Estimates for ideal, clean interfaces

Q: What does estimated r2SCAN+rVV10 give for a Fm-3m Al (111)/Pm-3m UO3 (100) junction (remark: this method failed a lab check: work of separation)?
A: The separation work is 1.77 J m-2.